ML-HSE06 + spin-orbit coupling gives InAs/CdS0.875Se0.125 on In0.6875Ga0.3125As(001) (remark: this method failed a lab check) a conduction band offset ΔE$_c$ (positive if lower in the first layer) of 0.30 eV.
ML-r²SCAN predicts that orthorhombic cadmium chromate (Cmcm, orthorhombic) has an ε(0) of 8.3.
ML-r²SCAN predicts that KAl11O16F2 (R-3m) has a shear elastic modulus of 57 GPa.
ML-HSE06 with spin-orbit coupling where it matters, averaged at 300 K, over all directions predicts that orthorhombic praseodymium zirconium selenide (Pr$_2$ZrSe$_5$) (Pnma, orthorhombic) has an average hole effective mass (HSE06) of 0.49 m₀.
ML-r²SCAN predicts that Rh and Mg on each other's sites in cubic MgFeRhIr intermetallic (F-43m, cubic) (charge: 0) has a formation energy of a close antisite pair of 1.13 eV.
ML-HSE06 gives monoclinic osmium niobium oxide (OsNbO$_4$) (C2/m, monoclinic) an estimated band gap of 0.59 eV.
ML-r2SCAN with HSE06's shift gives amorphous Hf76Sc24 oxide (remark: a learned potential made the glass; this method failed a lab check) an estimated E$_{Tauc}$ of 5.45 eV.
ML-r2SCAN+rVV10 with HSE06 band edges gives cubic ThGe(100) on a cubic HfPdSn(110) substrate (remark: this method failed a lab check) a Φ$_{Bn}$ of 0.16 eV.
ML-r²SCAN predicts that the Be impurity in HCP Co at T = 750 K has a free energy change per solute atom on segregation from the bulk to grain boundaries of -0.28 eV.
ML-r2SCAN+rVV10 gives orthorhombic Sr$_2$In$_2$O$_5$(100)/orthorhombic barium germanate (001) (remark: this method failed a lab check) a separation work of 1.30 J m⁻².
ML-r2SCAN+rVV10 predicts that the gold(110)/monolayer bismuth oxybromide contact has a work of separation without relaxation of 0.45 J m⁻².
ML-r²SCAN gives YFe4Sn6 (I-42m) an E$_{form}$ of 0.01 eV/atom.
ML-HSE06 predicts that Si$_{0.69}$Y$_{0.16}$La$_{0.15}$O$_{0.922}$N$_{0.615}$ glass (remark: a learned potential made the glass) has an estimated energy gap including band tails of 4.37 eV.
ML-r2SCAN+rVV10 with HSE06 band edges predicts that orthorhombic palladium monosilicide (101) on a tetragonal tellurium dioxide (101) substrate (remark: this method failed a lab check) has a Φ$_{Bn}$ of 1.61 eV.
ML-r2SCAN+rVV10 gives magnesium oxide (001) (rock salt structure) covered by molybdenum(110) (remark: this method failed a lab check) an ideal work of separation (W$_{sep}$) of 0.93 J m⁻².
ML-r2SCAN+rVV10 predicts that Fm-3m CaF2(110) on Fm-3m AgCl(100) (remark: this method failed a lab check) has a separation work of 0.54 J m⁻².